According to ML-r2SCAN and r2SCAN+rVV10, La4BeHgAs2Se5 (space group P21) has an ε(0) of 21.7.
At the ML-r2SCAN+rVV10 with HSE06 band edges level, CoAl(110)/Li2CO3(001) (zabuyelite type) shows a Schottky barrier height for electrons of 4.05 eV.
According to ML-HSE, Fe3O10RbV2 (space group R3, rhombohedral) has a predicted band gap Eg of 3.37 eV.
At the ML-r²SCAN level, a (10-10)-oriented surface of CSc2Tl (space group P63/mmc, hexagonal) shows an electron work function of 3.43 eV.